# Predictions of a model fitted to DFT (not first-principles results)

* Ga5As3S3 (Pmc21): ML-r2SCAN+rVV10 estimated band gap 1.36 eV
* tetragonal MnCa3 (I4/mmm, no. 139): ML-DFT (r2SCAN) estimated band gap 0.00 eV
* monoclinic K4GeO4 (P21/c, no. 14): ML-DFT (r2SCAN) estimated band gap 3.59 eV
* monoclinic Zr2TiNi4P4 (Pm, no. 6): ML-DFT (r2SCAN) estimated band gap 0.00 eV